Estimated by a model fitted to DFT

ML-estimated hybrid DFT (HSE06) run on monoclinic HfO2 [P21/c], Nb on Hf's site next to W on Hf's site (remark: shallow levels aren't counted) finished: (+/2+) double donor level above the valence band = 3.3 eV
ML-estimated hybrid DFT (HSE06) run on 3C-SiC [F-43m], B on C's site next to Ge on Si's site (remark: shallow levels aren't counted) finished: (-/0) acceptor level below the conduction band = 1.46 eV